Crystal, Symmetry, Functional, Bulk elastic modulus [GPa]
CdCr2Te2, P-4m2, ML-r2SCAN, 43.5
ZrRu3, Pm-3m, ML-r2SCAN, 239
K2AgAuS2, C2/m, ML-r²SCAN+rVV10, 22.6
LaMnPdSi2, I-4m2, ML-r2SCAN, 110
La6ScIn5, P2/m, ML-r2SCAN, 46.8
Y6InIr3Rh10, R-3m, ML-r2SCAN, 173
Li8Mg2Sc6Al2InNi2, I4mm, ML-r2SCAN, 44.9
LiCa2AlAs2Se, P2/m, ML-r2SCAN, 53
Nb3Ta2Ge, Fddd, ML-r2SCAN, 189
C10H12O14La2, P-1, ML-r²SCAN+rVV10, 34.0
CaAu4Al3, P4/mmm, ML-r2SCAN, 95
Ba2TaNbZn3Si5, Pmm2, ML-r2SCAN, 79
RhPtZn2, P4/mmm, ML-r2SCAN, 198
Li4TaH9, R3, ML-r2SCAN, 31.9
HgZnOS, R3m, ML-r²SCAN+rVV10, 90
Ba9Sc2Hg2Te10Se2, R-3, ML-r²SCAN+rVV10, 33.4
SrLuMgAl, F-43m, ML-r2SCAN, 40.9
Ca5Pd4Cu4, Immm, ML-r²SCAN+rVV10, 69
Ca10(O2)(PO4)6, P-3, ML-r2SCAN, 94
Cu2Bi3Rh5S14, P21/m, ML-r2SCAN, 76
NiW2O7, P63/m, ML-r²SCAN+U, 45.9
Tb5Al2Si5Ni3, R3m, ML-r2SCAN, 105
Sc2Pt2Zn3Ge, Cm, ML-r2SCAN, 122
Dy3(SeO3)4Cl, P63, ML-r2SCAN, 57